{"compound": "TbWO4Br", "space_group": "P-1", "method": "ML-r2SCAN", "elastic constant C33 [GPa]": 105}
{"compound": "AgFeO(SeO₃)", "space_group": "Pnma", "method": "ML-r²SCAN+U+rVV10", "crystal density [g/cm^3]": 5.6}